At the ML model of the study of adsorption in HSE06+D4 (starting from r2SCAN+rVV10's structures) level, a (100) slab of SnTe (tin telluride) [Pnma, no. 62] shows a S adsorption energy (HSE06+D4) of 0.68 eV. At the ML-r2SCAN+rVV10 level, a (100) slab of NaSnBS4 [P2_1, no. 4] (from the bulk band edges) shows an ionization energy of 6.29 eV. At the ML-DD-r2SCANH level, TaZr2LaSr3O11 [Fm-3m, no. 225] shows a predicted band-gap energy of 5.83 eV. According to ML-r2SCAN+rVV10, a (010) slab of Ta2Sc6La2O17 [Cm, no. 8] has an ionization energy of 5.94 eV. At the ML-DFT (r2SCAN) level, melt-quenched amorphous Ga64Fe15B14Ge7 (remark: a learned potential made the glass) shows a formation energy of 0.18 eV per atom. At the ML-DFT (r2SCAN) level, a (001) slab of Ag2Ti3Ge3 [P2_1/m, no. 11] shows a work function of 4.22 eV. According to ML-DFT (r2SCAN), TiAg2Ge4 [Cmmm] has a Drude plasma frequency of 4.35 eV. According to ML-DFT (r2SCAN), Ni9VGe2 [P4/mmm, no. 123] has a formation energy from the elements of -0.23 eV per atom.